compound & symmetry & case & functional & remark & result \\
\hline
a-SiAlOxNy (Si:Al = 61:39, O:N = 37:63) & - & - & ML-r²SCAN & a learned potential made the glass & dielectric constant κ (static) 8 \\
Ag₈AuBa₂ & P4/mmm & - & ML-r²SCAN & - & bulk modulus B 53 GPa \\
WRh₃ on c-BN (001) & - & - & ML-r2SCAN with HSE06 band edges & this method failed a lab check & electron injection barrier 3.4 eV \\
Pb & R-3m & dilute W solute & ML-r2SCAN+rVV10 & - & heat of solution ΔH_sol from the pure element 3.6 eV \\